Surrogate-model predictions

Compound & Symmetry & Case & Method & Remark & Result \\
\hline
polar orthorhombic HfO2 & Pca21 & B on Hf's site next to Y on Hf's site & ML-predicted HSE06 & shallow levels aren't counted & transition level above valence band (-2/-3) 5.62 eV \\
rock-salt MgO & - & Cr interstitial next to interstitial Ni & estimated HSE06 & shallow levels aren't counted & charge transition level (+5/+4) below the conduction band minimum 5.43 eV \\
beta-Ga2O3 & - & Li on the Ga sublattice directly beside a single Ga interstitial & ML-predicted HSE06 & - & binding energy (Fermi level at the host's own trapped hole's level) 1.38 eV \\
GaN & - & Ti_int carrying total charge +1, wurtzite & ML-predicted r2SCAN & - & migration energy 1.7 eV \\
α-Al2O3 & - & Fe on the Al site next to an extra, interstitial K atom & surrogate HSE06 & - & fixed-charge binding energy for Fe_Al(-1) + K_i(-1) → Fe_Al–K_i(-2) 1.52 eV \\
wurtzite ZnO & - & N on O's site next to interstitial Na & ML-predicted HSE06 & - & binding energy of the complex formed via N_O(0) + Na_i(+1) → N_O–Na_i(+1) 0.11 eV \\
wurtzite AlN & P63mc & Fe on Al's site next to Hf on Al's site & ML-HSE06 & shallow levels aren't counted & +1/0 level below the conduction band minimum 2.98 eV \\
zinc-blende ZnS & - & mobile interstitial Si in the 0 charge state & ML-predicted HSE06 & - & migration barrier 0.84 eV \\
4H-SiC & - & Si-site Ni with an adjacent Si vacancy carrying total charge 0 & estimated HSE06 & - & migration barrier 4.86 eV \\
HfZrO4 & Pc & first-neighbour pair formed by a single Mn atom replacing Zr and one Hf atom in place of a host Zr atom, an ordered alloy & ML-predicted HSE06 & - & Fermi-level-dependent binding energy at mid-gap 0.15 eV \\
ceria (CeO2) & Fm-3m & K_Ce substitution beside a Fe_Ce substitution & ML-estimated HSE06 & shallow levels aren't counted & thermodynamic charge transition level (-4/-5) from the valence band 3.02 eV \\
InGaZnO4 & P2/m & nearest-neighbour configuration of substitutional Cd on the In site and the Ti_Zn substitutional defect, an ordered alloy & estimated HSE06 & shallow levels aren't counted & transition level above valence band (+2/+1) 0.02 eV \\
germanium & - & Sn_Ge–V_Ge pair [-2] & ML-estimated r2SCAN & - & migration barrier 1.07 eV \\
diamond cubic Si & Fd-3m & Zn atom occupying a Si site next to a K atom at an interstitial site & estimated HSE06 & shallow levels aren't counted & thermodynamic +1/0 level above the valence band 0.04 eV \\
BeO & P63mc & iron migration by the vacancy mechanism, wurtzite, on Be's site, paired with a vacancy of Be, charge -1 & ML-estimated HSE06 & - & hopping barrier for long-range diffusion 2.15 eV \\
zinc-blende InP & - & interstitial Ti atom [+1] & surrogate r2SCAN & - & diffusion barrier 1.29 eV \\
m-ZrO2 & - & Al_Zr-Ta_Zr pair & ML-estimated HSE06 & - & energy released by the reaction Al_Zr(+1) + Ta_Zr(+1) → Al_Zr–Ta_Zr(+2) 0 eV \\
zinc-blende GaSb & F-43m & Sn on Ga's site next to interstitial H & estimated HSE06 & - & fixed-charge binding energy (q = 0) 0.51 eV \\
beta-Si3N4 & - & La_Si-K_i complex & ML-estimated HSE06 & shallow levels aren't counted & +2/+1 level relative to the VBM 0.1 eV \\
SnO2 & - & I on interstitial sites carrying total charge +1, rutile & ML-estimated r2SCAN & - & rate-limiting migration barrier 0.59 eV \\
rutile TiO2 & - & Mg atom occupying a Ti site next to an extra, interstitial Cu atom & ML-predicted HSE06 & - & pair binding energy for a Fermi level at mid-gap 0.47 eV \\
zinc-blende AlAs & - & nearest-neighbour pair of one Na atom in an interstitial position and a single Si atom replacing As & ML-estimated HSE06 & - & binding energy (positive if they attract) (Fermi level at the valence band's top) 0.48 eV \\
diamond & - & Ca_C + V_C complex carrying total charge -2 & ML-estimated HSE06 & - & migration barrier 8.49 eV \\